Estimates, from a fitted model

ML-estimated total thermal conductivity [W/mK]:
Mg2GdAs2 | 4.64
Ag2ZrSeO6 | 1.29
Y2SiSe5 | 1.22
SnFeAs2 | 4.21
monoclinic TlNbO4 [C2/m] | 2.30
Cd2Al2SrSb2As2 | 1.23
tetragonal TePd2 [I4/mmm] | 11.9
CdMgGe2P4 | 9.0